ML estimates (not first-principles results)

Calculations on Ni$_{2}$PdRuF$_{10}$ [Pmn2$_{1}$, orthorhombic] with ML-r²SCAN+U and HSE06 yield a max. polar LO freq. of 647 cm-1.

Calculations on Y11BeW12O48 [P1] with ML-r²SCAN+U+rVV10 yield a bulk modulus divided by modulus of rigidity of 2.30.

Calculations on Cr4Pt2Rh9Au [P21/m] with ML-DFT-r2SCAN yield a minimum unscreened plasma frequency of 3.01 eV.

With ML-DFT-r2SCAN, we obtain for SrNi$_{5}$Pt$_{2}$ [Immm, orthorhombic] a real dielectric function ε$_{1}$(633 nm) of -8.5.

Calculations on FrCs7Na8Mg8Br32 [P-1] with ML-r²SCAN + spin-orbit coupling yield a linear-in-k valence-band spin-splitting parameter of 0.0000 eV Å.

With ML-r²SCAN + spin-orbit coupling, we obtain for Si$_{9}$H$_{15}$F$_{3}$O$_{3}$ [P6$_{3}$, hexagonal] a bandgap (r2SCAN, SOC included) of 4.70 eV.

Calculations on TiGa3CuBi2Au [Cmcm] with ML-DFT-r2SCAN yield a solar absorptance of an opaque sample of 32.4 %.

Calculations on GaMnN$_{2}$ [C2/m, monoclinic] with ML-DFT-r2SCAN yield a density of 6.09 g/cc.